A fitted model's guesses for known or invented materials.

compound, space group, system, method, remark, result
tetragonal CrF3, #129, F_i center, ML-r2SCAN with HSE06 band edges, further charges may be stable, transition level above valence band (+1/0) 0.90 eV
"melt-quenched amorphous zirconium-hydrogen (61 at.% Zr and 39 at.% H, density 1.882 g/cm³)", -, -, ML-r2SCAN+rVV10, a learned potential made the glass, Young's modulus 84 GPa
AgPbSbTe3, P3m1, -, ML-r²SCAN, -, bulk modulus 43.7 GPa
"VRh/Si(110) interface, with La segregated at the interface", -, -, ML-r²SCAN, -, interface energy -0.72 J/m²
orthorhombic Rb2Se5, #19, -, ML-r2SCAN+rVV10, -, hole mass 2.82 m_e
rhombohedral SiC, #148, V_C center, ML-r2SCAN with HSE06 band edges, further charges may be stable, transition level above valence band (+1/0) 1.86 eV
"Hf3V gate electrode on Al2O3, with 4.5 O/nm² at the interface", -, -, ML-r²SCAN, a learned potential made the glass, unrelaxed work of separation 3.03 J/m²
(11-20) rhombohedral PCoO3 surface, #161, -, ML-r²SCAN, -, surface energy 0.72 J/m2
(11-1) monoclinic NaNiCr(PO4)2 surface, #13, -, an ML model of the study of adsorption in HSE06 (starting from r2SCAN's structures), -, adsorption energy of CO by HSE06 -0.76 eV
Au in Pt at 700 K, -, -, ML-r²SCAN, -, free energy of segregation to grain boundaries -0.15 eV
orthorhombic P4N2S2BrCl, #62, -, ML-HSE, -, predicted band gap 2.73 eV
cubic KBr(110)/rhombohedral GaBO3(10-11) interface, -, -, ML-r2SCAN+rVV10 with HSE06 band edges, -, valence offset (film less substrate) 1.39 eV
NiAl(110) on C-ended Ti3AlC(001) (antiperovskite structure), -, -, ML-r2SCAN+rVV10, this method failed a lab check, work of separation 3.04 J/m²
(110) tetragonal Li8ScSi3 surface, #127, -, ML-r²SCAN, -, work function 2.88 eV
In0.125Ga0.875As/Hg0.3125Zn0.375Mg0.3125S0.6875Se0.3125 on GaAs(001), -, -, ML-HSE06 with spin–orbit coupling, this method failed a lab check, electron barrier from the first layer into the second -0.27 eV
tetragonal Sr2IrIn8, #123, -, ML-r²SCAN, -, plasma frequency 4.44 eV
triclinic SrCr(PO4)2, #2, -, ML-r2SCAN+U+rVV10, -, hole mass 4.4 m_e
(10-10) hexagonal Sr5Ga5Si surface, #187, -, ML-RPBE, -, adsorption energy of H by RPBE -0.37 eV
(001) orthorhombic PtGeS surface, #61, -, ML-r2SCAN+rVV10, -, surface energy 0.99 J/m2
monoclinic Hf4Ti3N8, #12, -, ML-r²SCAN, -, shear modulus 181 GPa
Cu2BeNS4, I-42m, -, ML-r2SCAN+rVV10, -, shear modulus 30.7 GPa
amorphous P39B43Cr18, -, -, ML-r²SCAN, a learned potential made the glass, density 4.30 g/cm³
triclinic BaNb2GaBiO9, #1, -, ML-r²SCAN, -, electronic permittivity by r2SCAN 4.86
(001) monoclinic C4H4ClCsF2O3 surface, #14, from the bulk band edges, ML-r2SCAN+rVV10, -, ionization energy 6.45 eV
orthorhombic ZnInAsSe, #24, Si_As center, ML-HSE, further charges may be stable, transition level above valence band (0/-1) 0.19 eV
amorphous B52Si24Ti18La6 oxide, -, -, ML-r²SCAN, a learned potential made the glass, static dielectric constant 6.57
(100) tetragonal BeCrSn2Pt surface, #139, -, ML-r²SCAN, -, work function 4.47 eV
tetragonal NaMg2AlS4, #121, -, ML-r²SCAN, -, bulk modulus 52 GPa
SiGe (Ge fraction 0.59375)/Si0.21875Ge0.65625Sn0.125 heterojunction on Ge(001), -, -, ML-HSE06 with spin–orbit coupling, this method failed a lab check, electron barrier from the first layer into the second 0.27 eV
BaCaCu10, Pmmm, -, ML-r²SCAN, -, predicted band gap 0.00 eV
hexagonal Mo2GaC(10-10) on corundum-type Mg4Nb2O9(0001), -, -, ML-r2SCAN+rVV10 with HSE06 band edges, this method failed a lab check, electron barrier 1.74 eV
rhombohedral ScPd, #155, -, ML-r2SCAN+rVV10, -, predicted band gap 0.00 eV